Machine-learning estimates, not calculations

We ran surrogate r²SCAN+rVV10 on Co2MnSi (110) [Fm-3m] on TiTc (111) [Pm-3m] and found that its work of separation is 4.23 J/m².
We ran surrogate r²SCAN+rVV10 on Cu (001) in contact with W-terminated WC (0001) (tungsten carbide type) (remark: this method has passed no lab check, and failed one on pairs that react) and found that its work of separation is 4.48 J/m².
We ran surrogate r²SCAN+rVV10 on Ni3P (100) [I-4] on TaB2 (10-12) [P6/mmm] and found that its work of separation is 4.25 J/m².
We ran surrogate r²SCAN+rVV10 on Ti9Se2 (100) [Pbam] on Pr2O2S (0001) [P-3m1] (remark: this method failed a lab check: work of separation) and found that its work of separation is 1.81 J/m².
We ran surrogate r²SCAN+rVV10 on Rh(111) on MoN(10−10) (δ-MoN structure) (remark: this method has passed no lab check, and failed one on pairs that react) and found that its work of separation is 3.41 J/m².
When Zr2Si (101) [I4/mcm] on TiSb2 (101) [I4/mcm] is calculated with surrogate r²SCAN+rVV10, the work of separation is 3.24 J/m².
We ran surrogate r²SCAN+rVV10 on Nb3Ge (100) [Pm-3n] on NdCd (100) [Pm-3m] and found that its work of separation is 2.92 J/m².
We ran surrogate r²SCAN+rVV10 on Ni (111) in contact with HfC (110) (rock salt type) (remark: this method has passed no lab check, and failed one on pairs that react) and found that its work of separation is 4.6 J/m².
When MnPt (001) [P4/mmm] on Pt2Si3 (10-10) [P6_3/mmc] is calculated with surrogate r²SCAN+rVV10, the work of separation is 3.24 J/m².
When Cu2CdSiSe4 (010) [Pmn2_1] on SrUO4 (01-12) [R-3m] is calculated with surrogate r²SCAN+rVV10, the work of separation is 0.66 J/m².
When MgB2 (10-11) [P6/mmm] on NdSe (100) [Fm-3m] is calculated with surrogate r²SCAN+rVV10, the work of separation is 1.43 J/m².
We ran surrogate r²SCAN+rVV10 on ZrO2 (110) [P2_1/c] on KLaTe2 (10-11) [R-3m] and found that its work of separation is 0.57 J/m².